# A fitted model's guesses (not calculations)

[ML-r²SCAN+rVV10] Ti3Zr3Ru8Sn2 (space group #221): magnitude of the spin polarization at the Fermi level = 7.9 %
[ML-r²SCAN+rVV10] KTmTe2 (space group R-3m): longitudinal elastic wave velocity (vl) = 3.31 km s⁻¹
[ML-HSE06] BeCN2 (space group I-4m2), Li on Be's site (remark: further charges may be stable): E_CBM - E(0/−) = 4.42 eV
[ML-r²SCAN+U] BaCo4InO7 (space group #1): TCW = -224 K
[ML-r²SCAN+rVV10] PdHg(101) deposited on niobium tetratelluride (111): work function of PdHg minus that of NbTe4 = 0.17 eV
[ML-r²SCAN+rVV10 shifted to the HSE06 gap] AlIn7Hg2SbCl13 (space group #60): E_onset (direct absorption, α = 1/μm) = 2.28 eV
[ML-r²SCAN+rVV10 shifted to the HSE06 gap] K2ScGaI6 (space group #148): long-wavelength birefringence = 0.033
[ML-r²SCAN+rVV10] K3SnBr6 (space group #148): electron eff. mass (ab plane) = 3.5 mₑ
[ML-r²SCAN+U] Sr2CoVO6 (space group #225): Young's modulus = 299 GPa
[ML-r2SCAN] MgMnPd14 (space group #123): LSPR quality factor −ε′/ε″ (λ = 633 nm) = 0.66
[ML-r²SCAN+rVV10 with HSE06 band edges] Cu6Sn5(001) deposited on copper indium diselenide (110) (remark: this method failed a lab check): hole barrier height = 0.77 eV
[ML-r2SCAN] Ti4Al36Cd7In (space group P-6m2): opaque-surface solar absorptance α_sol = 25.3 %
[ML-r²SCAN+rVV10] ScCoBC2 (space group #1): Pugh's ductility index (B/G) = 1.81
[ML-r2SCAN] TaMoBe (space group #63): longitudinal elastic wave velocity (vl) = 5.53 km s⁻¹
[ML-r2SCAN] ZnAl2Si6O16 (space group P1): Debye temp. = 456 K
[ML-r2SCAN] KBS3 (space group #14): energy spacing of the two uppermost valence bands = 0.087 eV
[ML-r²SCAN shifted to the HSE06 gap] CsRbCrF6 (space group #156): index of refraction along c at a wavelength of 589 nm = 1.53
[ML-HSE06] Cs3SrPtBi (space group #31): estimated fundamental gap including spin–orbit effects = 0.68 eV
[ML-r²SCAN+rVV10] silver(111) deposited on Mo-terminated molybdenum diboride (0001) (remark: this method failed a lab check): contact angle (CA) = 0 deg
[ML-r²SCAN + spin-orbit coupling] Na6OSAt2 (space group #225): coefficient α of the linear-in-k spin splitting in the conduction band = 0.0000 eV Å
[ML-r2SCAN] RhRuVO6 (space group C2/c): vibrational contribution to the free energy at 1000 K = -172 meV atom⁻¹
[ML-r2SCAN] La2AlPd3B4 (space group #115): maximum plasma frequency = 4.38 eV
[ML-r2SCAN] K3ScV2O8 (space group P-3m1): electronic zero-frequency reflectivity R(0) = 0.086
[ML-r²SCAN+rVV10] lithium(110) deposited on palladium(100): work function of Li minus that of Pd = -1.88 eV